Estimates, from a fitted model

Columns: ML-estimated Debye temperature [K]; ML-estimated volume per atom [Å³]; ML-estimated bulk modulus K [gigapascals]; ML-estimated formation enthalpy [eV/atom]; ML-estimated T_m [K]
Na₂CeSnRhAu₄ 170 20.5 80 -0.54 1210
CePdS 240 21.0 88 -1.55 1742
LiSb 220 22.5 28.8 -0.44 800
Yb₂Al₈Rh 400 18.28 90 -0.50 1517
ZnCaCoO4 430 11.96 118 -1.94 1413
ScCsSe2 230 29.1 41.7 -1.84 1575
Fe0.9Si2Ir0.1 690 12.63 176 -0.35 1576
LaNiCN 390 14.22 135 -0.74 1697
YbPt₂In₇ 190 22.6 80 -0.53 1123
EuF 240 20.5 51 -3.05 1524
Zr(TeO₄)₂ 490 12.31 128 -1.79 1508
Cr4La2Co3IO18 350 13.92 78 -2.04 1365
CsLi₃S₂ 320 21.3 27.7 -1.48 1217
Mn2Os2O7 440 11.11 174 -1.49 1612
Zr₀.₈Ti₀.₂Zn₂ 340 16.59 108 -0.38 1408
MgRu₂Sb 380 15.34 171 -0.29 1819
MnGe3C3N2O9 330 15.59 43.2 -1.35 977
Hf0.2Nb1.8FeB2 610 11.53 249 -0.66 2481
LuCdNi₄ 310 14.18 145 -0.36 1525
Pb₀.₂₂Sn₀.₈Se₀.₂Te₀.₇₈ 190 31.3 41.4 -0.34 1011
NaFe1.7As1.9P0.1 240 17.89 46.5 -0.34 1116
Ga₀.₁₂Fe₀.₈₈ (Im3̄m, #229) 400 12.19 141 -0.06 1475
TaOSe 220 17.30 65 -1.81 1633
Au₀.₃Pt₀.₇Te₂ 190 25.2 60 -0.23 1187
In₃Ag₃Bi₄Pb₆S₁₈ 200 24.2 47.5 -0.44 1058
Tm₀.₀₆Pr₀.₉₄ 150 34.3 30.5 -0.07 1172
Ti3Sb7 300 22.1 89 -0.44 1283
Li₂V₅Se₁₃ 210 20.3 40.3 -0.80 1054
NiAu₂ (Fd3̄m, #227) 220 14.88 177 0.03 1292
LuNi₀.₆₃₉₂Co₀.₀₄₀₈Si₃.₁₃ 470 16.14 120 -0.57 1563
Eu₅Ir₂ 140 31.2 33.7 -0.42 1142
LuGe2Pt2 (I4/mmm) 190 17.73 152 -0.84 1646